NiFe2Zn (P4/mmm, #123) was studied in ML-r²SCAN (remark: without LO-TO splitting), where its ω_max(Γ) equals 288 cm-1.
Within ML-r²SCAN, Li2PtAl (F-43m, #216) (remark: without LO-TO splitting) is found to have an ω_max(Γ) of 459 cm-1.
Within ML-r2SCAN+U, CaMo3O(PO4)3 (P21/m, #11) (remark: without LO-TO splitting) is found to have an ω_max(Γ) of 1201 cm-1.
Within ML-r2SCAN+rVV10, LiZn2Bi5Te9Se (P1) (remark: without LO-TO splitting) is found to have an ω_max(Γ) of 255 cm-1.